Ga3InN4 [#8], interstitial Li atom | ML-r²SCAN with HSE06 band edges (remark: further charges may be stable) | (+/0) thermodynamic transition level above the valence band edge 2.15 eV